Surrogate-model predictions for possibly hypothetical materials (not calculations).

We ran ML-DFT-r2SCAN on Pt2ScGa in I4/mmm and found that its imaginary dielectric function ε_2 (interband only) at 5 eV is 11.6.
We ran ML-r2SCAN+rVV10 on VN (100) with an Au (111) overlayer and found that its CPD is 1.45 eV.
When Pt2RhGa4 in I4/mmm is calculated with ML-DFT-r2SCAN, the spectral width of the indefinite-permittivity range is 0.000 eV.
We ran ML-DFT-r2SCAN on YCr2Ge in R3 and found that its imaginary dielectric function ε_2 (interband only) at 1.25 eV is 22.9.
We ran ML-DFT-r2SCAN on MnCu4Au in Cmmm and found that its visible light transmission (VLT) through a 10 nm film is 28.2 %.
When TaNi2Ga5 in I4/mmm is calculated with ML-DFT-r2SCAN, the second-order elastic constant C33 is 222 GPa.
We ran ML-DFT-r2SCAN on Th2Co2Si2C in C2/m and found that its imaginary dielectric function ε_2 (interband only) at 1 eV is 26.8.
When Th2Co2Sn2C in C2/m is calculated with ML-DFT-r2SCAN, the mean phonon frequency is 187 cm-1.
When F on O's site in Ba4Ga2O7 in P21/c (in the growth that favours it most) is calculated with ML-r2SCAN with HSE06 band edges (remark: further charges may be stable), the formation energy at the VBM for charge state -1 is 5.34 eV.
We ran ML-DFT-r2SCAN on Y2MnNi3 in P-3m1 and found that its Fermi-level density of states g(E_F) in the presence of SOC is 0.598 per eV per atom.
When NaLiTi2In2O8 in P1 is calculated with ML-r2SCAN shifted to the HSE06 gap, the refractive index for 589 nm light polarised parallel to the c-axis is 2.05.
When GaF3 in Cmcm is calculated with ML-DFT-r2SCAN, the r2SCAN E_g w/o SOC is 6.31 eV.